Approximate values from a learned model for possibly hypothetical materials:

Crystal; Space group; Method; Remark; Result
Ba24Mo3Pd6Pt6Y; R3, No. 146; ML-r²SCAN; -; ΔEf -0.39 eV atom⁻¹
In12Pb6Se29Sn3; Pc, No. 7; ML-r²SCAN; -; r2SCAN-calculated ε_inf 9.2
Al5C10In5Sb8Ta12; P-6m2, No. 187; ML-r²SCAN; -; intrinsic resistivity at 300 K 25.8 uOhm cm
Mo(110) on top of NaCl(001) (rock salt structure); -; ML-r2SCAN+rVV10 with HSE06 band edges; -; Schottky barrier to the conduction band 2.16 eV
NaCl-type tungsten mononitride(100); -; ML-GGA-PBEsol; -; electron work function 3.76 eV
As2InTe2Y3; P6_3/mmc, No. 194; ML-r²SCAN; -; ωp 1.25 eV
BiCsSrTe3; P3m1, No. 156; ML-r²SCAN; -; ΔEf -1.17 eV atom⁻¹
single-layer MoSi2N4 on a Cu(111) electrode; -; ML-r2SCAN+rVV10 with HSE06 band edges; this method failed a lab check; Schottky barrier to the conduction band 0.60 eV